Approximate values from a learned model for known or invented materials.

With ML-r²SCAN, we obtain for TaVIn$_2$MoF$_9$ (Cmm2) a specific heat at constant volume at 298 K of 0.417 J/(g K).